Estimates from a network trained on simulations for real and hypothetical materials (not simulated directly)

Rb3CuF6 in I4/m / ML-r²SCAN+U / predicted band gap: 2.34 eV
NpNa2Se3 in C2/m / ML-r²SCAN+rVV10 / predicted band gap: 1.17 eV
Ti3Y4 in P-4m2 / ML-r²SCAN / predicted band gap: 0.00 eV
Zr3Ni2CuZnSn2 in P-1 / ML-r²SCAN / predicted band gap: 0.00 eV
Pt3RuSr2B4 in P-4m2 / ML-r²SCAN / predicted band gap: 0.00 eV
Se3Fe in Pnma / ML-GGA-PBEsol / predicted band gap: 0.00 eV
NpLaBi2O6 in P21/c / ML-r²SCAN / predicted band gap: 0.83 eV
Pm4TlTe3 in Cmmm / ML-r²SCAN+rVV10 (remark: 4f levels left out) / predicted band gap: 0.00 eV